# Surrogate-model predictions for possibly hypothetical materials

When Hf₂Co₂In (space group Immm, no. 71) is calculated with ML-r2SCAN, the shear modulus G is 55 GPa.
We ran ML-r2SCAN+rVV10 on R-3m Bi2Se3(0001) on C2/m Lu2Si2O7(110) (remark: this method failed a lab check) and found that its work of separation is 0.33 J/m².
We ran ML-r2SCAN on the (1 1 0) surface of NaSi₂N₃ (space group Cmc2₁, no. 36) and found that its ionization potential (IP) is 4.46 eV.
We ran ML-r2SCAN+rVV10 on La₂TeBr₂ (space group R-3m, no. 166) and found that its B_0 is 24.2 GPa.
We ran ML-r2SCAN on the (101) surface of FeNiGa2 (space group P4/mmm) and found that its vacuum work function is 4.48 eV.
We ran an ML model of the study of a defect (r2SCAN, against HSE06's band edges) on a Ga-on-Al substitution in AlTaO₄ (space group Pbcn, no. 60) (remark: further charges may be stable) and found that its ΔE_f of the defect at midgap under optimal growth conditions for its formation is 0.24 eV.
When ScTi₈NbAs₆ (space group Pnma, no. 62) is calculated with ML-r2SCAN, quasi-harmonic to first order, the α_V/3 at room temperature (r2SCAN) is 9.8 ppm/K.
We ran ML-r2SCAN on CaCu₄Sb₁₂ (space group Im-3, no. 204) and found that its predicted band-gap energy is 0.00 eV.
We ran ML-rev-vdW-DF2 on Te₂S (space group P6₃mc, no. 186) and found that its heat of formation is 0.06 eV/atom.
We ran ML-HSE06 on a B vacancy in Ba₃Ag₂B₇O₁₁F₈ (space group P2₁, no. 4) (remark: further charges may be stable) and found that its (+1/0) level relative to the valence band maximum is 0.48 eV.
We ran ML-r2SCAN on Cu₆Al₂Si (space group Immm, no. 71) and found that its predicted band-gap energy is 0.00 eV.
We ran ML-r2SCAN on Ca₂Dy₂In₂Ag₂Sn₉ (space group Cm, no. 8) and found that its heat of formation is -0.37 eV/atom.
We ran ML-r2SCAN+rVV10 with HSE06 band edges on a film of RuP₂(101) on HfS₂(0001) and found that its valence band offset ΔE_v (positive if lower in HfS₂) is 0.98 eV.
We ran ML-r2SCAN+rVV10 on Cs₂O(10-14)/SnO₂(101) (remark: this method failed a lab check) and found that its work of separation is 1.27 J/m².
When Sr₀.₅Pb₀.₅ZrO₃/Y₀.₅Bi₀.₅ScO₃ (substrate: KNbO₃(001)) is calculated with an ML model of a dielectric-dependent hybrid+SOC (remark: this method failed a lab check), the valence band offset ΔE_v (positive if lower in Y₀.₅Bi₀.₅ScO₃) is -0.01 eV.
We ran ML-r2SCAN+rVV10 on monolayer phosphorene on RuO2(110) and found that its energy per unit area to separate the interface into unrelaxed slabs is 2.14 J/m².
We ran ML-r2SCAN+rVV10 on Rb₃K₃HgBr₈ (space group R-3m, no. 166) and found that its heat of formation is -1.68 eV/atom.
When Hf₉₄H₆ glass (2.167 g/cm3) is calculated with ML-r2SCAN (remark: a learned potential made the glass), the static k value is 16.3.
We ran ML-r2SCAN+rVV10 with HSE06 band edges on a Ni-on-Mg substitution in MgBeS₂ (space group I-42d, no. 122) (remark: further charges may be stable) and found that its (+1/0) level relative to the valence band maximum is 0.61 eV.
We ran ML-r2SCAN on the (0 1 0) surface of LuRhGe₂ (space group Pnma, no. 62) and found that its vacuum work function is 4.28 eV.
When Ni₅Pt₄Sn (space group P4/mmm, no. 123) is calculated with ML-r2SCAN, the predicted band-gap energy is 0.00 eV.
When Si₀.₉₆Al₀.₀₄O₀.₀₉₅N₁.₂₅₇ glass is calculated with ML-r2SCAN+rVV10 (remark: a learned potential made the glass), the density is 3.03 g/cm³.
When β-Al₀.₂₅In₀.₂₅Ga₁.₅O₃/β-In₀.₂₅Y₁.₇₅O₃ (substrate: β-Al₀.₅Ga₁.₅O₃(001)) is calculated with an ML model of a dielectric-dependent hybrid+SOC (remark: this method failed a lab check), the valence band offset ΔE_v (positive if lower in β-In₀.₂₅Y₁.₇₅O₃) is 0.00 eV.
When a VGe₂/InP(001) stack is calculated with ML-r2SCAN, the interfacial energy σ is 1.02 J/m².
When the (0 3 1) surface of Ga₂Hf₅ReC₈ (space group Immm, no. 71) is calculated with ML-RPBE, the ΔE_O (RPBE) is -0.19 eV.
When RbMnIrF₆ (space group P312, no. 149) is calculated with ML-r2SCAN+U, the predicted band-gap energy is 2.96 eV.
When RbAsBrF₃ (space group P-1, no. 2) is calculated with ML-r2SCAN+rVV10 (remark: without LO-TO splitting), the ω_max(Γ) is 612 cm-1.
We ran ML-r2SCAN on Cr₉C₇N₂ (space group P-6m2, no. 187) and found that its shear modulus G is 249 GPa.
When the (101) surface of BaMg (space group Cmcm) is calculated with ML-r2SCAN, the vacuum work function is 2.62 eV.
We ran ML-r2SCAN on Mg₃Zr₉Ti₂Ag₉W₁₄ (space group Fmmm, no. 69) and found that its heat of formation is -0.04 eV/atom.
We ran ML-r2SCAN+rVV10 on BL V₂PdS₆ (remark: this method failed a lab check) and found that its work of separation is 0.368 J/m².
When Ga₃ScS₆ (space group P31m, no. 157) is calculated with ML-r2SCAN+rVV10, the predicted band-gap energy is 1.73 eV.